Estimates from a network trained on simulations for possibly hypothetical materials.

| compound | space group | case | theory | remark | result |
|---|---|---|---|---|---|
| a-AlSiOxNy (Al:Si = 50:50, O:N = 34:66) | - | - | ML-r2SCAN+rVV10 | a learned potential made the glass | density 3.03 g/cm³ |
| a-Sb0.12Se0.82S0.06 | - | - | ML-HSE06 | a learned potential made the glass | estimated gap without tail states 1.82 eV |
| Sc6Sb3Te2As | P-3m1, No. 164 | - | ML-r2SCAN+rVV10 | - | estimated band gap 0.00 eV |
| TiTaO4 | Pmc21 | - | ML-HSE06 | - | static permittivity 26.6 |
| CuBS | Pnma, No. 62 | - | ML-r2SCAN | - | estimated band gap 0.19 eV |
| K3YAl2O6 | Pnnm, No. 58 | - | ML-r2SCAN | - | static permittivity 10.7 |
| VTl2Br4Cl2 | C2/m, No. 12 | for T = 300 K | ML-r2SCAN+U | - | isotopically pure lattice thermal conductivity 0.41 W/(m K) |
| SnMn3La4 | R-3m, No. 166 | (0001) slab | ML-r2SCAN+rVV10 | - | surface energy 1.02 J/m² |
| Cr3S4 bilayer | - | - | ML-r2SCAN+rVV10 | this method failed a lab check | work of separation 0.366 J/m² |
| GaIr | Pm-3m, No. 221 | (211) slab | an ML model of the study of adsorption in HSE06 (starting from r2SCAN's structures) | - | adsorption energy of H by HSE06 -0.64 eV |
| TcCa | P-1, No. 2 | (010) slab | ML-r2SCAN | - | work function 2.76 eV |
| URb3O4 | I4/mmm, No. 139 | - | ML-r2SCAN+U | - | shear modulus 28.1 GPa |
| ZrSi/Ge(100) Schottky junction | - | - | ML-r2SCAN | - | interface energy 0.89 J/m² |
| Al12Mn7Y3Si2C3 | P4/mmm, No. 123 | (101) slab | ML-r2SCAN | - | work function 4.03 eV |
| Zn2Ni3Sr2 | C2/m, No. 12 | (010) slab | ML-r2SCAN | - | work function 3.12 eV |
| BaSi on GaN(000-1) | - | - | ML-r2SCAN with HSE06 band edges | this method failed a lab check | electron barrier 1.29 eV |
| Ba4SrMnF12 | P21/c | - | ML-r2SCAN+U+rVV10 | - | estimated band gap 4.75 eV |
| Pb6SiO8 | P63mc, No. 186 | (20-21) slab | ML-r2SCAN | - | ionization potential 5.08 eV |
| amorphous SiO2/HfO2 with an oxide layer of 50% Pr and 50% Ga | - | - | ML-r2SCAN | a learned potential made the glass; this method failed a lab check; the HfO2 is largely crystalline | threshold shift -0.334 V |
| Li5IrO4 | C2/m | - | ML-r2SCAN | - | mean lattice thermal conductivity with one isotope of each element at 300 K by the Boltzmann equation in r2SCAN 5.2 W/(m K) |
| Sc2AgAsS2 | R-3m, No. 166 | - | ML-r2SCAN+rVV10, quasi-harmonic to first order | - | mean linear thermal expansion at 300 K by r2SCAN 13.7 10⁻⁶/K |
| W18PdS35 | P3m1, No. 156 | (W_S + S_W) defect complex, charge: 0 | ML-r2SCAN | - | energy to exchange two nearby atoms 8.13 eV |
| Sn4Zn3CoSr2 | P-4m2, No. 115 | - | ML-r2SCAN | - | estimated band gap 0.00 eV |
| interface between Zr3W and a-Al2O3 | - | - | ML-r2SCAN | a learned potential made the glass | unrelaxed work of separation 3.58 J/m² |